Within ML-PBEsol, Pd2Zn3Be2Ti3 in P-3m1 is found to have a K0 of 141 GPa.